Machine-learning estimates, not calculations

Q: What does ML-r²SCAN+rVV10 give for monoclinic MoO2(10-1) on a rhombohedral PdCoO2(0001) substrate?
A: The interfacial work of separation is 2.7 J m-2.

Task: estimate the ML-r²SCAN+rVV10 result for α-Ga(001) on a trigonal ZrSe2(0001) substrate (remark: this method failed a lab check: work of separation).
Answer: interfacial work of separation 0.5 J m-2

Q: What does ML-r²SCAN+rVV10 give for cubic Ir(100) on a cubic HoTl(111) substrate?
A: The interfacial work of separation is 4.3 J m-2.

Task: estimate the ML-r²SCAN+rVV10 result for I41/amd Mo2N(100) on P-3m1 TiTe2(0001).
Answer: interfacial work of separation 1.1 J m-2

Q: What does ML-r²SCAN+rVV10 give for P63/mmc Os(10-10) on R-3m Y2C(10-14)?
A: The interfacial work of separation is 3.5 J m-2.

Task: estimate the ML-r²SCAN+rVV10 result for cubic ScN(100) on a tetragonal MgH2(100) substrate.
Answer: interfacial work of separation 0.8 J m-2

Task: estimate the ML-r²SCAN+rVV10 result for hexagonal LiPd(10-11) on a tetragonal AgAlS2(103) substrate (remark: this method failed a lab check: work of separation).
Answer: interfacial work of separation 1.8 J m-2

Task: estimate the ML-r²SCAN+rVV10 result for monoclinic NbTe2(10-1) on a pyrochlore Bi2Ir2O7(100) substrate.
Answer: interfacial work of separation 0.6 J m-2

Task: estimate the ML-r²SCAN+rVV10 result for P63/mmc Ti(0001) on P-3m1 TiTe2(0001).
Answer: interfacial work of separation 2.1 J m-2

Task: estimate the ML-r²SCAN+rVV10 result for cubic FeSi(100) on a cubic ZnTe(110) substrate.
Answer: interfacial work of separation 1.3 J m-2

Task: estimate the ML-r²SCAN+rVV10 result for tetragonal Ga2Te5(121) on a defect chalcopyrite ZnAl2Te4(100) substrate.
Answer: interfacial work of separation 0.4 J m-2

Task: estimate the ML-r²SCAN+rVV10 result for orthorhombic ZrGe2(010) on an orthorhombic Bi2O2S(021) substrate (remark: this method failed a lab check: work of separation).
Answer: interfacial work of separation 1.6 J m-2

Q: What does ML-r²SCAN+rVV10 give for Pm-3m PrHg(111) on Fm-3m Co2MnSi(111)?
A: The interfacial work of separation is 3.2 J m-2.

Q: What does ML-r²SCAN+rVV10 give for I41/amd YSi2(103) on P4/mmm MnIr(101)?
A: The interfacial work of separation is 3.1 J m-2.

Q: What does ML-r²SCAN+rVV10 give for tetragonal BiOF(001) on a tetragonal Sr4P2O(101) substrate?
A: The interfacial work of separation is 0.9 J m-2.

Task: estimate the ML-r²SCAN+rVV10 result for La(111) on KTaO3(110) (cubic perovskite structure) (remark: this method failed a lab check: a work of adhesion's change between two substrates).
Answer: interfacial work of separation 1.8 J m-2

Task: estimate the ML-r²SCAN+rVV10 result for tetragonal PaAs2(001) on a cubic LaRu2(111) substrate.
Answer: interfacial work of separation 2 J m-2

Task: estimate the ML-r²SCAN+rVV10 result for rhombohedral SmSI(0001) on a cubic AlP(100) substrate.
Answer: interfacial work of separation 0.3 J m-2

Task: estimate the ML-r²SCAN+rVV10 result for Ag(111)/MoSi2(110) (molybdenum disilicide structure) (remark: this method has passed no lab check, and failed one on pairs that react).
Answer: interfacial work of separation 2.2 J m-2

Task: estimate the ML-r²SCAN+rVV10 result for D0a Cu3Al(001) on a trigonal BaMg2P2(0001) substrate (remark: this method failed a lab check: work of separation).
Answer: interfacial work of separation 1.4 J m-2

Task: estimate the ML-r²SCAN+rVV10 result for CuPd(110) on Al-ended Ta2AlC(0001) (211 MAX structure) (remark: this method has passed no lab check, and failed one on pairs that react).
Answer: interfacial work of separation 4.2 J m-2

Q: What does ML-r²SCAN+rVV10 give for Sc(0001)/OsB2(210) (ruthenium diboride structure) (remark: this method has passed no lab check, and failed one on pairs that react)?
A: The interfacial work of separation is 4.3 J m-2.

Task: estimate the ML-r²SCAN+rVV10 result for hexagonal V2AlC(0001) on a cubic La(111) substrate.
Answer: interfacial work of separation 3.2 J m-2

Q: What does ML-r²SCAN+rVV10 give for hexagonal Re(0001) on a D019 Ti3Al(10-10) substrate?
A: The interfacial work of separation is 5.4 J m-2.

Task: estimate the ML-r²SCAN+rVV10 result for orthorhombic Cu3Ge(001) on a cubic RbI(100) substrate (remark: this method failed a lab check: work of separation).
Answer: interfacial work of separation 0.4 J m-2

Task: estimate the ML-r²SCAN+rVV10 result for cubic TiC(100) on a tetragonal Ba2OTe(001) substrate (remark: this method failed a lab check: work of separation).
Answer: interfacial work of separation 0.5 J m-2

Q: What does ML-r²SCAN+rVV10 give for F-43m ZnS(111)A on Fm-3m Na2S(111)?
A: The interfacial work of separation is 0.6 J m-2.

Q: What does ML-r²SCAN+rVV10 give for rhombohedral Ni3C(01-12) on a yellow TlI(010) substrate (remark: this method failed a lab check: work of separation)?
A: The interfacial work of separation is 1.6 J m-2.

Task: estimate the ML-r²SCAN+rVV10 result for TiSi2(010) (Cmcm) on a trigonal BeF2(01-11) substrate (remark: this method failed a lab check: work of separation).
Answer: interfacial work of separation 1 J m-2

Q: What does ML-r²SCAN+rVV10 give for I41/amd Sn(100) on Fm-3m Ag(100)?
A: The interfacial work of separation is 1.6 J m-2.

Task: estimate the ML-r²SCAN+rVV10 result for rhombohedral Bi2Te2S(0001) on a rhombohedral GeTe(11-20) substrate.
Answer: interfacial work of separation 0.3 J m-2

Task: estimate the ML-r²SCAN+rVV10 result for tetragonal WSi2(101) on a tetragonal Zr2Si(211) substrate.
Answer: interfacial work of separation 3.7 J m-2